Rough figures, taken from calculations and perturbed at random

formula	space group	system	functional	remark	result
h-BN	-	Va_B–Si_B	approximate HSE06 hybrid DFT	Si_B–v_B(-3) may not be converged	transition level below conduction band (-2/-3) -0.45 eV
wurtzite GaN	P63mc	N_i–Fe_Ga	approximate HSE06 hybrid DFT	-	transition level below conduction band (0/-1) 0.79 eV
diamond cubic Si	Fd-3m	Bi on Si's site next to interstitial N	approximate HSE06 hybrid DFT	-	transition level below conduction band (+1/0) 0.64 eV
monoclinic ZrO2	P21/c	Cl on O's site next to interstitial H	approximate HSE06 hybrid DFT	-	transition level below conduction band (+4/+2) 4.72 eV